Estimates, from a fitted model

# ML-estimated elastic constant C11 [GPa]
Fe0.37Ni1.63 | 247
MoNb0.8Ta0.2V | 330
Mo5GeS2 | 277
Si0.9Ga0.1 | 148
RbNiCl2.3Br0.7 | 37.6
FeBr0.95Cl0.05F | 79
LiNb | 102
Fe2Ba2LiF9 | 107
Tl2ZrCa2Cl10 | 28.9
CsCuF3 | 48.8
Hf0.8Y0.2O1.909 | 357
V0.12Nb0.88 | 234
Te2Se3O7 | 58
Ru2Y | 222
AuTa | 272
Cs3HfNi3I4Cl9 | 30.9
NiKI3 | 29.4
V0.9Cr0.1 | 258
LiAl0.1In0.9S2 | 56
ZrSi4 (P4/mbm) | 223
Pb2Pd2Cs5Br17 | 20.2
Ti0.51V0.49 | 149
Mo0.58Nb0.42 | 378
Mg6Ce | 64
Rh2Te | 217
V0.3Nb0.7 | 239
Yb0.2Gd0.8 | 45.3
Ca2.99Mg0.01Fe1.9Al0.1Si3O12 | 285
V0.2Pt0.8 | 355
Cu8Ni2Zr3Yb2 | 158
Cs0.8Na0.2H | 23.2
Au2InCo | 179